Values estimated by a neural network for possibly hypothetical materials (not first-principles results):

With ML-r²SCAN+rVV10 with HSE06 band edges, we obtain for a Mg2GeO4(111)/hexagonal MoTe2(0001) heterostructure a valence band offset (film relative to the substrate) of -2.80 eV.
Calculations on a monoclinic Al2O3(100)/K2HgO2(110) heterostructure with ML-r²SCAN+rVV10 with HSE06 band edges yield a valence band offset (film relative to the substrate) of -0.66 eV.
With ML-r²SCAN+rVV10 with HSE06 band edges, we obtain for an YOF(0001)/Ag3AsS4(010) heterostructure a valence band offset (film relative to the substrate) of -1.38 eV.
Calculations on a ScAlCO(01-12)/rhombohedral BaTiO3(11-20) heterostructure with ML-r²SCAN+rVV10 with HSE06 band edges yield a valence band offset (film relative to the substrate) of 3.52 eV.
Calculations on a P2O5(100)/CaZn2As2(0001) heterostructure with ML-r²SCAN+rVV10 with HSE06 band edges yield a valence band offset (film relative to the substrate) of -6.76 eV.
With ML-r²SCAN+rVV10 with HSE06 band edges, we obtain for a tetragonal PbTiO3(100)/BaO(100) heterostructure a valence band offset (film relative to the substrate) of 0.47 eV.
Calculations on a ZnSe(110)/CsO(011) heterostructure, fit 2 with ML-r²SCAN+rVV10 with HSE06 band edges yield a valence band offset (film relative to the substrate) of -1.78 eV.
With ML-r²SCAN+rVV10 with HSE06 band edges, we obtain for Fm-3m CaF2(111) on I-42m Ag2BaGeS4(001) a valence band offset (film relative to the substrate) of -4.68 eV.
Calculations on a Sb2Te3(0001)/Ga2Te5(100) heterostructure with ML-r²SCAN+rVV10 with HSE06 band edges yield a valence band offset (film relative to the substrate) of 1.11 eV.
With ML-r²SCAN+rVV10 with HSE06 band edges, we obtain for a HfGeO4(001)/GaPO4(0001) heterostructure a valence band offset (film relative to the substrate) of -0.03 eV.
Calculations on a RbNdO2(10-14)/PdSe(100) heterostructure with ML-r²SCAN+rVV10 with HSE06 band edges (remark: 4f levels left out) yield a valence band offset (film relative to the substrate) of -0.70 eV.
Calculations on a Ba3P4(010)/hexagonal GaN(10-10) heterostructure with ML-r²SCAN+rVV10 with HSE06 band edges yield a valence band offset (film relative to the substrate) of 1.71 eV.
Calculations on a GeSe(100)/KNO3(11-20) heterostructure with ML-r²SCAN+rVV10 with HSE06 band edges yield a valence band offset (film relative to the substrate) of 2.95 eV.
Calculations on a CaTe(100)/tetragonal HfO2(001) heterostructure, fit 2 with ML-r²SCAN+rVV10 with HSE06 band edges yield a valence band offset (film relative to the substrate) of 4.16 eV.
Calculations on a PbS(110)/Ge(110) heterostructure with ML-r²SCAN+rVV10 with HSE06 band edges yield a valence band offset (film relative to the substrate) of -0.66 eV.
Calculations on P4/nmm NdOCl(001) on Cmc21 BaZnF4(010) with ML-r²SCAN+rVV10 with HSE06 band edges (remark: 4f levels left out) yield a valence band offset (film relative to the substrate) of 1.73 eV.